## RuMnO3 (space group Pnma, No. 62)
ML-r²SCAN results
degree of spin polarisation at the Fermi energy: 90 %

## VMnTa6Te8 (space group P-4m2, No. 115)
ML-r²SCAN+rVV10 results
degree of spin polarisation at the Fermi energy: -7 %

## AlCo6V (space group P4/mmm, No. 123)
ML-r²SCAN results
degree of spin polarisation at the Fermi energy: -72 %

## Pd5MnTi (space group P-3m1, No. 164)
ML-r²SCAN results
degree of spin polarisation at the Fermi energy: -4 %

## WMo4Cr (space group F-43m, No. 216)
ML-r²SCAN results
degree of spin polarisation at the Fermi energy: 2 %

## CrMgNa2Se4 (space group P2/m, No. 10)
ML-r²SCAN results
degree of spin polarisation at the Fermi energy: 76 %

## Cu3Fe9GaGe3 (space group Fm-3m, No. 225)
ML-r²SCAN results
degree of spin polarisation at the Fermi energy: -38 %

## Ga2CrHf2Si3 (space group P21/m, No. 11)
ML-r²SCAN results
degree of spin polarisation at the Fermi energy: -4 %